According to ML-r2SCAN+rVV10, Nb₂Se₅ [P2₁/m] (remark: without LO-TO splitting) has a top optical phonon of 321 cm-1.